Output of a DFT surrogate for materials that may not exist.

* 1L PdS2/Ir(110) interface: ML-r²SCAN+rVV10 with HSE06 band edges (remark: this method failed a lab check) Schottky barrier to the conduction band 0.84 eV
* 1L GaS/Cu3Au(111) interface: ML-r²SCAN+rVV10 with HSE06 band edges (remark: this method failed a lab check) Schottky barrier to the conduction band 0.63 eV
* 1L GeSe/CoSi2(111) interface: ML-r²SCAN+rVV10 with HSE06 band edges (remark: this method failed a lab check) Schottky barrier to the conduction band 1.16 eV
* 1L GaTe/NbN(100) interface: ML-r²SCAN+rVV10 with HSE06 band edges (remark: this method failed a lab check) Schottky barrier to the conduction band 0.28 eV
* 1L ZrS3/Zn(0001) interface: ML-r²SCAN+rVV10 with HSE06 band edges (remark: this method failed a lab check) Schottky barrier to the conduction band 0.09 eV
* 1L α-In2Se3 (tetrahedral In down)/HfN(100) interface: ML-r²SCAN+rVV10 with HSE06 band edges (remark: this method failed a lab check) Schottky barrier to the conduction band 0.02 eV
* 1L MoSe2/ZrSiS interface: ML-r²SCAN+rVV10 with HSE06 band edges (remark: this method failed a lab check) Schottky barrier to the conduction band 1.06 eV
* 1L α-In2Se3 (octahedral In down)/TaS2 interface: ML-r²SCAN+rVV10 with HSE06 band edges (remark: this method failed a lab check) Schottky barrier to the conduction band 0.65 eV
* monolayer ZrNCl on Cu(110): ML-r²SCAN+rVV10 with HSE06 band edges (remark: this method failed a lab check) Schottky barrier to the conduction band 0.05 eV
* 1L PtTe2/NiSi2(111) interface: ML-r²SCAN+rVV10 with HSE06 band edges (remark: this method failed a lab check) Schottky barrier to the conduction band 0.81 eV
* 1L GaSe/Ca2N interface: ML-r²SCAN+rVV10 with HSE06 band edges (remark: this method failed a lab check) Schottky barrier to the conduction band 0.59 eV
* monolayer PdSe2 on TaC(100): ML-r²SCAN+rVV10 with HSE06 band edges (remark: this method failed a lab check) Schottky barrier to the conduction band 0.77 eV